{"compound": "tetragonal CaO2Al2", "space_group": "P4/mbm", "method": "ML-r2SCAN", "figure of merit ρλ along the optimal transport axis [×10⁻¹⁶ Ω m²]": 35.5}
{"compound": "tetragonal ZnTa2Rh9", "space_group": "P4/mmm", "method": "ML-r2SCAN", "figure of merit ρλ along the optimal transport axis [×10⁻¹⁶ Ω m²]": 8.3}
{"compound": "orthorhombic Mg4AgGa", "space_group": "Pbcn", "method": "ML-r2SCAN", "figure of merit ρλ along the optimal transport axis [×10⁻¹⁶ Ω m²]": 13.6}
{"compound": "orthorhombic SrYSi", "space_group": "Cmcm", "method": "ML-r2SCAN", "figure of merit ρλ along the optimal transport axis [×10⁻¹⁶ Ω m²]": 27.9}
{"compound": "rhombohedral RhPt4", "space_group": "R-3m", "method": "ML-r2SCAN", "figure of merit ρλ along the optimal transport axis [×10⁻¹⁶ Ω m²]": 4.52}
{"compound": "orthorhombic YNi2Al5", "space_group": "Immm", "method": "ML-r2SCAN", "figure of merit ρλ along the optimal transport axis [×10⁻¹⁶ Ω m²]": 12.7}
{"compound": "orthorhombic Ca4RuPt8S", "space_group": "Pmmm", "method": "ML-r2SCAN", "figure of merit ρλ along the optimal transport axis [×10⁻¹⁶ Ω m²]": 15.0}
{"compound": "monoclinic Y3InSnAu4", "space_group": "Pm", "method": "ML-r2SCAN", "figure of merit ρλ along the optimal transport axis [×10⁻¹⁶ Ω m²]": 16.8}